Rough figures, taken from calculations and perturbed at random

Task: estimate the approximate HSE06 result for the first-neighbour pair formed by W substituting for Hf and the Si-on-Hf substitution in HfZrO4 (space group Pc) (an ordered alloy).
Answer: binding energy when E_F lies at mid-gap 0.94 eV

Task: estimate the approximate HSE06 result for a single Sc atom replacing Hf immediately neighbouring one Ta atom in place of a host Hf atom in m-HfO2.
Answer: binding energy for Sc_Hf(0) + Ta_Hf(+1) → Sc_Hf–Ta_Hf(+1) 0.39 eV